formula	symmetry	system	theory	remark	result
(010) La10Pd7O22 surface	#65	-	ML-r2SCAN+U+rVV10	-	ionisation energy 4.69 eV
Sr2MgC6O6N6	#148	Sr on the Mg site	ML-r2SCAN with HSE06 band edges	further charges may be stable	donor level (+/0) above Ev 0.74 eV
NbPd2Zn3	#123	-	ML-r²SCAN	-	shear modulus μ 57 GPa
interface of gallium nitride with SiGe (Ge content 93.75%) on a (001) GaAs substrate	-	-	ML-HSE06 + spin-orbit coupling	this method failed a lab check	barrier height for holes going from GaN to Si0.0625Ge0.9375 -1.33 eV
Na3PaS4	#65	Ru in an interstitial position	an ML model of the study of a defect (r2SCAN, against HSE06's band edges)	further charges may be stable	defect formation energy (DFE) with EF at the center of the band gap, under defect-favoring growth conditions 2.13 eV
(101) Ga2MoO6 surface	#136	from the bulk band edges	ML-HSE06	-	ionisation energy 8.06 eV
amorphous Ta52Ge37Ag11	-	-	ML-r2SCAN+rVV10	a learned potential made the glass	elastic modulus (E) 129 GPa
Al3Ag2Sn3F23	#84	-	ML-r²SCAN	-	εs 5.82
In6TeO12	#148	Sb substitutional on Te	ML-DD-RSH-CAM	further charges may be stable	acceptor ionization energy (0/-) 1.63 eV
TeO3	R-3c	As on Te's site	ML-r2SCAN with HSE06 band edges	further charges may be stable	acceptor ionization energy (0/-) 1.28 eV
V3Zn–hafnium oxide interface	-	-	ML-r²SCAN	a learned potential made the glass; this method failed a lab check	effective work function 3.79 eV
YbCd3Ag6Ge3Se2S12	#121	migration of the Ag vacancy, ion charge: 1, path: the easiest	ML-r2SCAN on a learned potential's paths	-	diffusion barrier 0.54 eV
Ru	#217	dilute Rh solute	ML-r²SCAN	-	heat of solution ΔH_sol from the pure element -0.03 eV
SrF2	#136	-	ML-r²SCAN	-	αV/3 at room temperature 10.7 10⁻⁶/K
Zn3MnSe4	#121	-	ML-r²SCAN	-	predicted Eg 1.84 eV
KNa2MnCl6	P-421m	-	ML-r2SCAN+U+rVV10	-	predicted Eg 0.55 eV
Cs3(SeO4)F	#15	-	ML-r²SCAN	-	formation enthalpy -1.83 eV/atom
Cd(OH)F	#60	-	ML-HSE06	-	predicted Eg 3.82 eV
crystalline Nb3W–zirconia interface	-	-	ML-r²SCAN	a learned potential made the glass; this method failed a lab check	effective work function 3.72 eV
Sn2AlAg3	P63/mmc	-	ML-r²SCAN	-	plasma frequency 6.49 eV
(100) V15Mo surface	#65	-	ML-r²SCAN	-	surface energy 2.56 J m⁻²
amorphous Zr71Si25Te4 oxynitride with 50% N	-	-	ML-r²SCAN	a learned potential made the glass	ε(0) 23.1
Mg5O3	#129	-	ML-r²SCAN	-	ρ(300 K) 12.1 μΩ-cm
ThCo2Bi2	#129	-	ML-r²SCAN	-	plasma frequency 2.77 eV
ordered Mg2.5Zn0.5Sb2	#6	migration of the Mg vacancy, ion charge: 3, path: the easiest	ML-r2SCAN on a learned potential's paths	-	diffusion barrier 0.59 eV
amorphous Co91B9 (3.100 g/cm3)	-	-	ML-r2SCAN+rVV10	a learned potential made the glass	formation energy 0.35 eV/atom
Sr-terminated strontium hafnate (010) with an iridium (111) overlayer	-	-	ML-r2SCAN+rVV10 with HSE06 band edges	-	Schottky barrier to the conduction band 2.98 eV
W3Te2Se4	#187	vanadium substitutional on W, under the most favorable growth conditions for the defect	ML-r2SCAN+rVV10 with HSE06 band edges	further charges may be stable	E_form (EF at midgap) 0.04 eV
CuAlSn2	#5	-	ML-r²SCAN	without LO-TO splitting	highest phonon wavenumber at q = 0 (without LO–TO splitting) 288 1/cm
Mg2Zn2SiRu4C3	I4/mmm	-	ML-r²SCAN	-	plasma frequency 3.21 eV
molybdenum ditelluride (0001) [P6_3/mmc] contacted by YIr2 (111) [Fd-3m]	-	-	ML-r2SCAN+rVV10 with HSE06 band edges	this method failed a lab check	Schottky barrier to the conduction band 0.36 eV
BaO	#194	La substitutional on Ba, under the most favorable growth conditions for the defect	ML-r2SCAN with HSE06 band edges	further charges may be stable	E_form (EF at midgap) -1.36 eV